Surrogate-model predictions

Fm-3m KH(100) on P63/mmc MoS2(0001)
functional: surrogate r2SCAN+rVV10
separation work: 0.3 J m⁻²

P-3m1 Ta2C(0001) on Fdd2 Y3Ge5(001)
functional: surrogate r2SCAN+rVV10
separation work: 3.59 J m⁻²

Pt5Se4(001)/bcc W(100) stack
functional: surrogate r2SCAN+rVV10
separation work: 3.21 J m⁻²

Ir2Si(001)/CdBr2(0001) [4H polytype] stack
functional: surrogate r2SCAN+rVV10
remark: this method failed a lab check: work of separation
separation work: 0.42 J m⁻²

Cu2GeTe3(101)/Ta3AlC2(0001) stack
functional: surrogate r2SCAN+rVV10
separation work: 2.79 J m⁻²

Pm-3m Ni3Si(110) on P63/mmc Dy(10-11)
functional: surrogate r2SCAN+rVV10
separation work: 4.12 J m⁻²

MnPd(001)/DyH2(110) stack
functional: surrogate r2SCAN+rVV10
separation work: 1.99 J m⁻²

fcc Co(100)/Pd3S(001) stack
functional: surrogate r2SCAN+rVV10
separation work: 3.17 J m⁻²

Sb(0001)/ZrO2(001) (baddeleyite type)
functional: surrogate r2SCAN+rVV10
remark: this method failed a lab check: a work of adhesion's change between two substrates
ideal work of separation (W_sep): 0.44 J m⁻²

Pd(110)/Si(111) stack
functional: surrogate r2SCAN+rVV10
remark: this method failed a lab check: work of separation
separation work: 3.87 J m⁻²

Ca(111)/ZrO2(100) (polar orthorhombic hafnia type)
functional: surrogate r2SCAN+rVV10
remark: this method failed a lab check: a work of adhesion's change between two substrates
ideal work of separation (W_sep): 1.68 J m⁻²

In(001)/TiC(100) stack
functional: surrogate r2SCAN+rVV10
separation work: 1.6 J m⁻²